a-Si0.9Al0.1O1.95/Ge7Sn insulator-semiconductor interface by ML-r2SCAN with hybrid band edges (remark: a learned potential made the glass; this method failed a lab check) -> electron tunneling barrier 4.58 eV
a-Zn0.7Sc0.3S1.15/4H-SiC insulator-semiconductor interface by ML-r2SCAN with hybrid band edges (remark: a learned potential made the glass; this method failed a lab check) -> electron tunneling barrier 0.44 eV
a-In0.5Si0.5O1.07N0.46/GaN insulator-semiconductor interface by ML-r2SCAN with hybrid band edges (remark: a learned potential made the glass; this method failed a lab check) -> electron tunneling barrier -0.05 eV
amorphous Si0.7Mg0.3O1.7 on monolayer WS2 by ML-r2SCAN with hybrid band edges (remark: a learned potential made the glass; this method failed a lab check) -> electron tunneling barrier 2.51 eV
a-Al0.9Tm0.1O1.5/1L MoS2 insulator-semiconductor interface by ML-r2SCAN with hybrid band edges (remark: a learned potential made the glass; this method failed a lab check; 4f levels left out) -> electron tunneling barrier 2.37 eV
a-Si0.7Al0.3O1.85/1L WSe2 insulator-semiconductor interface by ML-r2SCAN with hybrid band edges (remark: a learned potential made the glass; this method failed a lab check) -> electron tunneling barrier 1.98 eV
a-SiGeO4/4H-SiC insulator-semiconductor interface by ML-r2SCAN with hybrid band edges (remark: a learned potential made the glass; this method failed a lab check) -> electron tunneling barrier 1.39 eV
a-Nd2Zn2O5/GaN insulator-semiconductor interface by ML-r2SCAN with hybrid band edges (remark: a learned potential made the glass; this method failed a lab check; 4f levels left out) -> electron tunneling barrier 0.50 eV
a-Al0.6P0.4O1.09N0.27/1L WSe2 insulator-semiconductor interface by ML-r2SCAN with hybrid band edges (remark: a learned potential made the glass; this method failed a lab check) -> electron tunneling barrier 1.71 eV
a-ScTaO4/InP insulator-semiconductor interface by ML-r2SCAN with hybrid band edges (remark: a learned potential made the glass; this method failed a lab check) -> electron tunneling barrier 2.25 eV
a-AlNbO4/InP insulator-semiconductor interface by ML-r2SCAN with hybrid band edges (remark: a learned potential made the glass; this method failed a lab check) -> electron tunneling barrier 1.79 eV
a-Si0.8Hf0.2O2/InP insulator-semiconductor interface by ML-r2SCAN with hybrid band edges (remark: a learned potential made the glass; this method failed a lab check) -> electron tunneling barrier 4.19 eV
amorphous Be0.7Si0.3O1.3 on In2AsP by ML-r2SCAN with hybrid band edges (remark: a learned potential made the glass; this method failed a lab check) -> electron tunneling barrier 4.42 eV
a-Lu0.8Zr0.2O1.6/GaN insulator-semiconductor interface by ML-r2SCAN with hybrid band edges (remark: a learned potential made the glass; this method failed a lab check) -> electron tunneling barrier 1.47 eV
a-Hf0.6Nb0.4Se2.2/GaN insulator-semiconductor interface by ML-r2SCAN with hybrid band edges (remark: a learned potential made the glass; this method failed a lab check) -> electron tunneling barrier 0.79 eV
amorphous Al0.6Hf0.4O1.24N0.31 on Si3Ge by ML-r2SCAN with hybrid band edges (remark: a learned potential made the glass; this method failed a lab check) -> electron tunneling barrier 1.57 eV
a-Sr0.8Hf0.2O1.2/4H-SiC insulator-semiconductor interface by ML-r2SCAN with hybrid band edges (remark: a learned potential made the glass; this method failed a lab check) -> electron tunneling barrier -0.39 eV
a-Be0.9Y0.1O1.05/Ge insulator-semiconductor interface by ML-r2SCAN with hybrid band edges (remark: a learned potential made the glass; this method failed a lab check) -> electron tunneling barrier 3.76 eV
amorphous Al0.6Zr0.4O1.7 on SiGe by ML-r2SCAN with hybrid band edges (remark: a learned potential made the glass; this method failed a lab check) -> electron tunneling barrier 1.94 eV
a-Ge0.7Al0.3O1.85/Si3Ge insulator-semiconductor interface by ML-r2SCAN with hybrid band edges (remark: a learned potential made the glass; this method failed a lab check) -> electron tunneling barrier 0.92 eV
a-Ga0.9Ti0.1S1.55/GaN insulator-semiconductor interface by ML-r2SCAN with hybrid band edges (remark: a learned potential made the glass; this method failed a lab check) -> electron tunneling barrier 1.31 eV
a-HfO2/SiGe3 insulator-semiconductor interface by ML-r2SCAN with hybrid band edges (remark: a learned potential made the glass; this method failed a lab check) -> electron tunneling barrier 2.35 eV
a-Al0.6Y0.4O1.5/SiGe3 insulator-semiconductor interface by ML-r2SCAN with hybrid band edges (remark: a learned potential made the glass; this method failed a lab check) -> electron tunneling barrier 2.48 eV
a-LuPrO3/SiGe insulator-semiconductor interface by ML-r2SCAN with hybrid band edges (remark: a learned potential made the glass; this method failed a lab check; 4f levels left out) -> electron tunneling barrier 2.16 eV
a-Al2Sr2O5/GaSb insulator-semiconductor interface by ML-r2SCAN with hybrid band edges (remark: a learned potential made the glass; this method failed a lab check) -> electron tunneling barrier 2.16 eV
a-Mg0.9Hf0.1O1.1/Si insulator-semiconductor interface by ML-r2SCAN with hybrid band edges (remark: a learned potential made the glass; this method failed a lab check) -> electron tunneling barrier 1.41 eV
a-Al0.9Hf0.1O1.55/GaP insulator-semiconductor interface by ML-r2SCAN with hybrid band edges (remark: a learned potential made the glass; this method failed a lab check) -> electron tunneling barrier 1.84 eV
amorphous Hf0.7Al0.3O1.85 on GaN by ML-r2SCAN with hybrid band edges (remark: a learned potential made the glass; this method failed a lab check) -> electron tunneling barrier 2.11 eV
amorphous Hf0.8Ta0.2O2.1 on GaN by ML-r2SCAN with hybrid band edges (remark: a learned potential made the glass; this method failed a lab check) -> electron tunneling barrier 1.71 eV
amorphous TbYO3 on InP by ML-r2SCAN with hybrid band edges (remark: a learned potential made the glass; this method failed a lab check; 4f levels left out) -> electron tunneling barrier 2.28 eV
amorphous In0.7Ir0.3O1.65 on 4H-SiC by ML-r2SCAN with hybrid band edges (remark: a learned potential made the glass; this method failed a lab check) -> electron tunneling barrier -1.57 eV
a-Zr0.8Ta0.2O2.1/Ge insulator-semiconductor interface by ML-r2SCAN with hybrid band edges (remark: a learned potential made the glass; this method failed a lab check) -> electron tunneling barrier 2.02 eV